Predictions of a model fitted to DFT (not calculations).

ML-r2SCAN+D3 predicts that amorphous GaGeSiTe (atomic ratio Ga:Ge:Si:Te = 12:35:46:7) (remark: a learned potential made the glass) has a formation energy per atom of -0.24 eV/atom.
ML-r2SCAN+D3 gives amorphous PSe (atomic ratio P:Se = 24:76) (remark: a learned potential made the glass) a formation energy per atom of -0.03 eV/atom.
ML-r2SCAN meta-GGA gives glassy Si-Y-Al-O-N (cation ratio Si:Y:Al = 77:14:9, N/(N+O) = 0.1) (remark: a learned potential made the glass) a formation energy per atom of -2.82 eV/atom.
ML-r2SCAN meta-GGA gives amorphous Ta14.8Si12.3Ti3.7O69.1 (remark: a learned potential made the glass) a formation energy per atom of -2.93 eV/atom.
ML-r2SCAN meta-GGA predicts that amorphous Sr16Si13.6Al8.4Ti2O59.9 (remark: a learned potential made the glass) has a formation energy per atom of -3.18 eV/atom.
ML-r2SCAN meta-GGA gives amorphous Ti26.2Si6Y1.3O66.4 (remark: a learned potential made the glass) a formation energy per atom of -2.87 eV/atom.
ML-r2SCAN meta-GGA predicts that amorphous Al60Si24Y16 oxide (remark: a learned potential made the glass) has a formation energy per atom of -3.19 eV/atom.
ML-r2SCAN+D3 gives amorphous AsSeS (atomic ratio As:Se:S = 8:24:68) (remark: a learned potential made the glass) a formation energy per atom of 0.05 eV/atom.
ML-r2SCAN+D3 gives amorphous AlAsTeSe (atomic ratio Al:As:Te:Se = 13:45:8:34) (remark: a learned potential made the glass) a formation energy per atom of -0.19 eV/atom.
ML-r2SCAN+D3 gives amorphous GaTe (atomic ratio Ga:Te = 23:77) (remark: a learned potential made the glass) a formation energy per atom of -0.10 eV/atom.
ML-r2SCAN+D3 gives amorphous AsSb (atomic ratio As:Sb = 26:74) (remark: a learned potential made the glass) a formation energy per atom of 0.00 eV/atom.
ML-r2SCAN meta-GGA predicts that amorphous Si19.7Ti12.2Mg2O66 (remark: a learned potential made the glass) has a formation energy per atom of -2.95 eV/atom.
ML-r2SCAN+D3 predicts that amorphous AsTe (atomic ratio As:Te = 11:89) (remark: a learned potential made the glass) has a formation energy per atom of 0.12 eV/atom.
ML-r2SCAN+D3 predicts that amorphous SiSeS (atomic ratio Si:Se:S = 12:68:20) (remark: a learned potential made the glass) has a formation energy per atom of -0.10 eV/atom.
ML-r2SCAN+D3 predicts that amorphous GeAsSbS (atomic ratio Ge:As:Sb:S = 6:78:6:10) (remark: a learned potential made the glass) has a formation energy per atom of 0.04 eV/atom.
ML-r2SCAN meta-GGA predicts that amorphous Ga39Al29Y25Mg7 oxynitride with 13% N (remark: a learned potential made the glass) has a formation energy per atom of -2.67 eV/atom.
ML-r2SCAN meta-GGA predicts that amorphous Y15.7Al14.6Si8.1O61.6 (remark: a learned potential made the glass) has a formation energy per atom of -3.38 eV/atom.
ML-r2SCAN meta-GGA predicts that amorphous Si18.2Sr12.4Ta5.8O63.5 (remark: a learned potential made the glass) has a formation energy per atom of -3.09 eV/atom.
ML-r2SCAN+D3 predicts that amorphous GeSbSe (atomic ratio Ge:Sb:Se = 9:30:61) (remark: a learned potential made the glass) has a formation energy per atom of -0.19 eV/atom.
ML-r2SCAN meta-GGA gives amorphous Si63Al26Ti11 oxynitride with 34% N (remark: a learned potential made the glass) a formation energy per atom of -2.27 eV/atom.
ML-r2SCAN meta-GGA gives amorphous Sb82Al18 oxynitride with 35% N (remark: a learned potential made the glass) a formation energy per atom of -1.33 eV/atom.
ML-r2SCAN+D3 gives amorphous S38Sn12Te50 (remark: a learned potential made the glass) a formation energy per atom of -0.01 eV/atom.
ML-r2SCAN+D3 gives a-S-Ga-As (18 at.% Ga and 17 at.% As, balance S) (remark: a learned potential made the glass) a formation energy per atom of -0.29 eV/atom.
ML-r2SCAN meta-GGA predicts that amorphous Si20.1Mg13.8La7.9O43.1N15.1 (remark: a learned potential made the glass) has a formation energy per atom of -2.58 eV/atom.
ML-r2SCAN meta-GGA gives amorphous Si23.3Sc12O64.7 (remark: a learned potential made the glass) a formation energy per atom of -3.14 eV/atom.
ML-r2SCAN+D3 gives amorphous GaGeS (atomic ratio Ga:Ge:S = 2:9:89) (remark: a learned potential made the glass) a formation energy per atom of -0.05 eV/atom.
ML-r2SCAN+D3 gives a-Te-Si-Sb (20 at.% Si and 18 at.% Sb, balance Te) (remark: a learned potential made the glass) a formation energy per atom of 0.01 eV/atom.
ML-r2SCAN+D3 gives amorphous AsSe (atomic ratio As:Se = 28:72) (remark: a learned potential made the glass) a formation energy per atom of 0.01 eV/atom.
ML-r2SCAN meta-GGA gives amorphous Si76La19Ti5 oxide (remark: a learned potential made the glass) a formation energy per atom of -3.09 eV/atom.
ML-r2SCAN meta-GGA predicts that amorphous Al51Sb35Y14 oxide (remark: a learned potential made the glass) has a formation energy per atom of -2.71 eV/atom.
ML-r2SCAN+D3 predicts that amorphous GaSiAsS (atomic ratio Ga:Si:As:S = 21:13:21:45) (remark: a learned potential made the glass) has a formation energy per atom of -0.44 eV/atom.
ML-r2SCAN meta-GGA gives amorphous Si23.9Ti7.7Sc2O66.3 (remark: a learned potential made the glass) a formation energy per atom of -2.99 eV/atom.